Estimated by a model fitted to DFT

{"formula": "tetragonal CaO2(001) on top of tetragonal LaSF(001)", "xc": "estimated r2SCAN+rVV10", "interfacial work of separation [J m-2]": 0.42}
{"formula": "cubic Cu(110) on top of cubic LaP(100)", "xc": "estimated r2SCAN+rVV10", "remark": "this method failed a lab check: work of separation", "interfacial work of separation [J m-2]": 1.85}